{"formula": "Sm4Y2AsP", "sg": "P-3m1", "xc": "ML-r²SCAN", "C44 [GPa]": 28}